Machine-learning estimates, not calculations

Compound & System & Method & E$_b$ (neutral defects, positive if bound) [eV] \\
\hline
2H-MoS$_2$ & Nb-Ag pair ($\mathrm{Nb_{Mo}}$–$\mathrm{Ag_{Mo}}$) & ML-hybrid DFT (HSE06) & 0.31 \\